Surrogate-model predictions

compound, functional, remark, result
Ti₃AlN(110) on KO(110), ML-predicted r²SCAN+rVV10, this method failed a lab check: work of separation, interface separation energy 3.3 J/m^2
Pm-3m Ti3AlC(100) on P-43m Cu3NbSe4(100), ML-predicted r²SCAN+rVV10, this method failed a lab check: work of separation, interface separation energy 2 J/m^2
InBO₃(101̄1) on Si₂N₂O(110), ML-predicted r²SCAN+rVV10, -, interface separation energy 2 J/m^2
Ti₅Si₃(101̄1) on YGa₂(0001), ML-predicted r²SCAN+rVV10, -, interface separation energy 2.8 J/m^2
Mo₂N(001) on TaIr₃(100), ML-predicted r²SCAN+rVV10, -, interface separation energy 4.7 J/m^2
Ca(100) on LaN(100), ML-predicted r²SCAN+rVV10, this method failed a lab check: work of separation, interface separation energy 1.3 J/m^2
Nb₃B₄(001) on Ba₂PbO₄(110), ML-predicted r²SCAN+rVV10, this method failed a lab check: work of separation, interface separation energy 4 J/m^2
CuS₂(100) on Bi₂O₂Se(101), ML-predicted r²SCAN+rVV10, this method failed a lab check: work of separation, interface separation energy 0.4 J/m^2
NiAl(110) on BaNb₄O₆(001), ML-predicted r²SCAN+rVV10, -, interface separation energy 1.6 J/m^2
CoB(110) on CoGe(110), ML-predicted r²SCAN+rVV10, -, interface separation energy 4.3 J/m^2
Na(100) on SrTiN₂(001), ML-predicted r²SCAN+rVV10, this method failed a lab check: work of separation, interface separation energy 0.4 J/m^2
ZrRh₃(110) on SrY₂O₄(001), ML-predicted r²SCAN+rVV10, this method failed a lab check: work of separation, interface separation energy 1.6 J/m^2
Fm-3m Ag(100) on P-4m2 Ga2AsP(001) [zincblende (100)], ML-predicted r²SCAN+rVV10, this method failed a lab check: work of separation, interface separation energy 1.3 J/m^2
Ba(110)/MgF₂(101) (rutile structure) interface, ML-predicted r²SCAN+rVV10, this method failed a lab check: a work of adhesion's change between two substrates, work of interfacial separation per unit area 0.6 J/m^2
MoP(0001) on OsAl₂(101), ML-predicted r²SCAN+rVV10, this method failed a lab check: work of separation, interface separation energy 4.4 J/m^2
PbZrO₃(001) on Mg₂NF(001), ML-predicted r²SCAN+rVV10, -, interface separation energy 2.6 J/m^2
AgIn₅Se₈(001) on LaOBr(001), ML-predicted r²SCAN+rVV10, -, interface separation energy 0.4 J/m^2
ErAs(100) on BaZrO₃(100), ML-predicted r²SCAN+rVV10, this method failed a lab check: work of separation, interface separation energy 1.6 J/m^2
Ni₃Ge(110) on BaTiF₆(011̄2), ML-predicted r²SCAN+rVV10, this method failed a lab check: work of separation, interface separation energy 0.8 J/m^2
SrBi₂O₄(100) on CuInSe₂(101), ML-predicted r²SCAN+rVV10, -, interface separation energy 0.3 J/m^2
Fm-3m Ag(110) on P4/mbm Hf3Ge2(110), ML-predicted r²SCAN+rVV10, -, interface separation energy 2.8 J/m^2
Al(111) on Cu₂SiS₃(010), ML-predicted r²SCAN+rVV10, this method failed a lab check: work of separation, interface separation energy 0.9 J/m^2
V₂GaC(0001) on Sn(110), ML-predicted r²SCAN+rVV10, -, interface separation energy 3.1 J/m^2
PtO₂(100) on MgH₂(110), ML-predicted r²SCAN+rVV10, -, interface separation energy 3.4 J/m^2
P-6m2 MoP(10-10) on P-3m1 CaCd2Sb2(01-11), ML-predicted r²SCAN+rVV10, this method failed a lab check: work of separation, interface separation energy 1 J/m^2
Rh(111)/Sr-terminated SrSnO₃(010) (orthorhombic perovskite structure) interface, ML-predicted r²SCAN+rVV10, this method failed a lab check: a work of adhesion's change between two substrates, work of interfacial separation per unit area 1.1 J/m^2
V₂B₃(111) on Cs₂O(0001), ML-predicted r²SCAN+rVV10, this method failed a lab check: work of separation, interface separation energy 0.6 J/m^2
Fd-3m Ge(110) on Cc BiScO3(010), ML-predicted r²SCAN+rVV10, -, interface separation energy 1.3 J/m^2
Fd-3m TiW(100) [bcc (100)] on I4/mmm Ba2HfS4(001), ML-predicted r²SCAN+rVV10, this method failed a lab check: work of separation, interface separation energy 1.3 J/m^2
Fm-3m VN(100) on P42/mnm SnO2(110), ML-predicted r²SCAN+rVV10, this method failed a lab check: work of separation, interface separation energy 1.5 J/m^2
TiAl(101)/ZrO₂(1̄11) (baddeleyite structure) interface, ML-predicted r²SCAN+rVV10, this method failed a lab check: a work of adhesion's change between two substrates, work of interfacial separation per unit area 1.6 J/m^2
NiFe₂O₄(100) [spinel (110)] on cubic CuI(100), ML-predicted r²SCAN+rVV10, -, interface separation energy 0.7 J/m^2